Neural-network predictions for real and hypothetical materials (not first-principles results).

With an ML model of the study of adsorption in HSE06+D4 (starting from r2SCAN's structures), we obtain for the (110) orthorhombic CuHg2InO4 surface (Pmn21) an E_ads(H) from HSE06+D4 of -0.9 eV.
With ML-r2SCAN meta-GGA, we obtain for amorphous Fe67Ag24C9 (remark: a learned potential made the glass) a mass density ρm of 8.1 g/cm^3.